compound; space group; theory; E_coh per atom [eV/atom]
Zn6Sn5Bi; No. 11; ML-DFT (r2SCAN); 2.12